Surrogate-model predictions

Formula & System & Method & Remark & Result \\
\hline
4H-SiC & I on C moving with a neighbouring V_C in the -1 charge state & ML-estimated HSE06 & - & hopping barrier for long-range diffusion 4.89 eV \\
fluorite CaF2 & complex of substitutional Mg on the Ca sublattice and Na on the Ca site & surrogate HSE06 & shallow levels aren't counted & +1/0 transition level relative to the CBM (downward) 8.51 eV \\